HfV on amorphous HfO2 with 4.5 O/nm² between them was studied in ML-r2SCAN (remark: a learned potential made the glass; this method failed a lab check), where its effective work function (EWF) equals 3.5 eV.

crystalline YN/amorphous ZrO2, with 4.5 O/nm² at the interface was studied in ML-r2SCAN (remark: a learned potential made the glass; this method failed a lab check), where its effective work function (EWF) equals 3.8 eV.

crystalline TiTaN2/amorphous SiO2 was studied in ML-r2SCAN (remark: a learned potential made the glass; this method failed a lab check), where its effective work function (EWF) equals 4.7 eV.

Within ML-r2SCAN, Be3Si/amorphous HfO2 (remark: a learned potential made the glass; this method failed a lab check) is found to have an effective work function (EWF) of 3.4 eV.

Within ML-r2SCAN, largely disordered LaLu/amorphous Al2O3, with 7 O/nm² at the interface (remark: a learned potential made the glass; this method failed a lab check) is found to have an effective work function (EWF) of 3.1 eV.

Within ML-r2SCAN, WHf/amorphous Al2O3 (remark: a learned potential made the glass; this method failed a lab check) is found to have an effective work function (EWF) of 3.7 eV.

Mo3Ba on amorphous HfO2 with 7 O/nm² between them was studied in ML-r2SCAN (remark: a learned potential made the glass; this method failed a lab check), where its effective work function (EWF) equals 3.4 eV.

Al3Ca on amorphous HfSiO4 with 4.5 O/nm² between them was studied in ML-r2SCAN (remark: a learned potential made the glass; this method failed a lab check), where its effective work function (EWF) equals 3.7 eV.

Within ML-r2SCAN, Ru3Y/amorphous ZrO2 (remark: a learned potential made the glass; this method failed a lab check) is found to have an effective work function (EWF) of 3.8 eV.

Pt3La/amorphous ZrO2, with 7 O/nm² at the interface was studied in ML-r2SCAN (remark: a learned potential made the glass; this method failed a lab check), where its effective work function (EWF) equals 5.0 eV.

Within ML-r2SCAN, crystalline W3VC4/amorphous Al2O3, with 7 O/nm² at the interface (remark: a learned potential made the glass; this method failed a lab check) is found to have an effective work function (EWF) of 4.8 eV.

Within ML-r2SCAN, AuSb on amorphous SiO2 (remark: a learned potential made the glass; this method failed a lab check) is found to have an effective work function (EWF) of 4.3 eV.

Within ML-r2SCAN, Bi3W/amorphous HfSiO4 (remark: a learned potential made the glass; this method failed a lab check) is found to have an effective work function (EWF) of 4.4 eV.

Within ML-r2SCAN, crystalline HfSc/amorphous HfO2, with 7 O/nm² at the interface (remark: a learned potential made the glass; this method failed a lab check) is found to have an effective work function (EWF) of 3.4 eV.

Within ML-r2SCAN, Ru3Y/amorphous Al2O3 (remark: a learned potential made the glass; this method failed a lab check) is found to have an effective work function (EWF) of 3.7 eV.

TaZr/amorphous HfSiO4 was studied in ML-r2SCAN (remark: a learned potential made the glass; this method failed a lab check), where its effective work function (EWF) equals 4.0 eV.

Within ML-r2SCAN, Re3La on amorphous Al2O3 (remark: a learned potential made the glass; this method failed a lab check) is found to have an effective work function (EWF) of 3.4 eV.

Within ML-r2SCAN, crystalline Ti3AlN4/amorphous HfSiO4, with 7 O/nm² at the interface (remark: a learned potential made the glass; this method failed a lab check) is found to have an effective work function (EWF) of 5.7 eV.

Within ML-r2SCAN, crystalline Nb3ScC4 on amorphous Al2O3 (remark: a learned potential made the glass; this method failed a lab check) is found to have an effective work function (EWF) of 4.0 eV.

Mo3V/amorphous SiO2 was studied in ML-r2SCAN (remark: a learned potential made the glass; this method failed a lab check), where its effective work function (EWF) equals 4.0 eV.

Within ML-r2SCAN, HfTi/amorphous Al2O3 (remark: a learned potential made the glass; this method failed a lab check) is found to have an effective work function (EWF) of 3.7 eV.

Within ML-r2SCAN, SnTa on amorphous ZrO2 (remark: a learned potential made the glass; this method failed a lab check) is found to have an effective work function (EWF) of 4.3 eV.

crystalline OsTa/amorphous HfSiO4 was studied in ML-r2SCAN (remark: a learned potential made the glass; this method failed a lab check), where its effective work function (EWF) equals 4.5 eV.

Within ML-r2SCAN, Ni3Au on amorphous HfO2 with 4.5 O/nm² between them (remark: a learned potential made the glass; this method failed a lab check) is found to have an effective work function (EWF) of 5.3 eV.